Formula, Space group, Functional, Estimated band gap [eV]
CaGa₂N₂, R3̄m, ML-TASK, 2.30